Estimated by a model fitted to DFT

{"formula": "HfZrO4", "sg": "Pc", "case": "extra, interstitial O atom beside a Re atom occupying a Hf site, an ordered alloy", "xc": "ML-estimated HSE06", "energy gain upon Re_Hf(-1) + O_i(-2) → Re_Hf–O_i(-3) [eV]": -0.03}
{"formula": "rock-salt MgO", "case": "Lu occupying one Mg site immediately neighbouring the Lu_Mg substitutional defect", "xc": "surrogate HSE06", "remark": "shallow levels aren't counted", "distance of the +1/0 level below the conduction band [eV]": 0.58}
{"formula": "4H-SiC", "case": "Co interstitial and the Sc-on-Si substitution on neighbouring sites", "xc": "ML-predicted HSE06", "binding energy for E_F pinned at the valence band's top [eV]": 1.12}
{"formula": "wurtzite GaN", "case": "substitutional La on the Ga site in the first coordination shell of one Mg atom in place of a host Ga atom", "xc": "ML-estimated HSE06", "binding energy associated with La_Ga(+1) + Mg_Ga(-1) → La_Ga–Mg_Ga(0) [eV]": 0.65}
{"formula": "monoclinic HfO2", "case": "Cr_i-Ni_i complex", "xc": "ML-HSE06", "remark": "shallow levels aren't counted", "ε(+4/+3) referenced to the valence band edge [eV]": 1.89}
{"formula": "sapphire (Al2O3)", "case": "W_Al substitutional defect as a nearest neighbour of Te at a site normally held by O", "xc": "ML-HSE06", "stabilization energy of the pair in Te_O(0) + W_Al(+2) → Te_O–W_Al(+2) [eV]": 0.9}
{"formula": "ZnSe", "sg": "F-43m", "case": "+3 state of Ga on interstitial sites, zinc-blende", "xc": "ML-estimated HSE06", "migration energy [eV]": 1.3}
{"formula": "hexagonal BN", "case": "missing boron atom paired with a fluorine atom at an interstitial site", "xc": "ML-predicted HSE06", "pair binding energy for a Fermi level at mid-gap [eV]": 2.11}
{"formula": "silicon", "case": "single Cl atom replacing Si in the first coordination shell of the Fe_i defect", "xc": "surrogate HSE06", "remark": "shallow levels aren't counted", "+1/0 ionization level above the VBM [eV]": 0.84}
{"formula": "diamond-cubic Ge", "sg": "Fd-3m", "case": "complex formed by a vanadium interstitial and substitutional indium", "xc": "surrogate HSE06", "pairing energy (In(Ge)^{-} + vanadium(i)^{2+} → (In(Ge)-vanadium(i))^{+}, positive if bound) [eV]": 0.81}
{"formula": "rhombohedral LaAlO3", "case": "Fe on the Al sublattice directly beside an extra H atom between lattice sites", "xc": "ML-estimated HSE06", "binding energy (Fermi level at the valence band's top) [eV]": -0.21}
{"formula": "zinc-blende GaAs", "sg": "F-43m", "case": "1NN complex of substitutional Si on the Ga site with the Zr_Ga substitutional defect", "xc": "surrogate HSE06", "binding energy when E_F lies at the valence band's top [eV]": -0.26}
{"formula": "bixbyite In2O3", "sg": "Ia-3", "case": "W_In-Fe_i complex", "xc": "estimated HSE06", "energy released by the reaction W_In(+3) + Fe_i(0) + e⁻ → W_In–Fe_i(+2) [eV]": 0.28}
{"formula": "tetragonal SrTiO3", "case": "first-neighbour pair formed by S substituting for O and Sn occupying one Ti site", "xc": "ML-estimated HSE06", "remark": "shallow levels aren't counted", "energy of the +2/0 transition above the valence band top [eV]": 1.49}
{"formula": "crystalline InGaZnO4, with Ga and Zn ordered in rows", "case": "Sc substituting for Ga beside P substituting for Ga", "xc": "ML-estimated HSE06", "complex binding energy, P_Ga(+2) + Sc_Ga(0) → P_Ga–Sc_Ga(+2) [eV]": 0.18}
{"formula": "beta-Ga2O3", "case": "Si_Ga substitutional defect and Fe on the Ga sublattice on neighbouring sites", "xc": "estimated HSE06", "binding energy (positive if they attract) (Fe_Ga(0) + Si_Ga(+1) → Fe_Ga–Si_Ga(+1)) [eV]": 0.02}
{"formula": "monoclinic ZrO2", "case": "W at a Zr site next to a Cl_i interstitial", "xc": "surrogate HSE06", "binding energy (Fermi level at the conduction band's bottom) [eV]": 0.41}
{"formula": "wurtzite AlN", "sg": "P63mc", "case": "As on N's site next to In on Al's site", "xc": "ML-estimated HSE06", "remark": "shallow levels aren't counted", "E(+1/0) − E_VBM [eV]": 1.37}
{"formula": "zinc-blende GaP", "case": "substitutional Ti on the Ga sublattice next to a Ti atom occupying a Ga site", "xc": "estimated HSE06", "binding energy with pair and constituents neutral [eV]": 0.23}
{"formula": "β-Si3N4", "case": "N vacancy beside Hf in place of one Si atom", "xc": "ML-HSE06", "pair binding energy for a Fermi level at the valence band's top [eV]": 1.05}
{"formula": "C", "case": "-1 state of Re_C + V_C complex, diamond-cubic", "xc": "ML-estimated r2SCAN", "activation energy for migration [eV]": 7.7}
{"formula": "BAs", "sg": "F-43m", "case": "Mn migration by the interstitial mechanism, zinc-blende, charge 0", "xc": "estimated r2SCAN", "activation energy for migration [eV]": 1.81}
{"formula": "CdTe", "case": "C_Cd + V_Cd complex with charge 0, zinc-blende", "xc": "surrogate r2SCAN", "kinetic barrier to long-range diffusion [eV]": 2.15}
{"formula": "bulk 2H-MoS2", "case": "Ge replacing a Mo atom paired with a missing S atom", "xc": "estimated HSE06", "binding energy (positive if they attract) (Ge_Mo(-2) + v_S(0) → Ge_Mo–v_S(-2)) [eV]": 0.71}